A fitted model's guesses for possibly hypothetical materials.

## SrCu2(AsO4)2 (P2_1/c)
ML-r²SCAN results
formation energy per atom: -1.57 eV/atom

## AuInGa2 intermetallic (P2_1/m)
ML-r²SCAN results
plasma frequency ωp: 6.86 eV